Task: estimate the ML-HSE06 result for orthorhombic AgIrO$_{2}$ [Pmmm].
Answer: predicted E$_{gap}$ 0.00 eV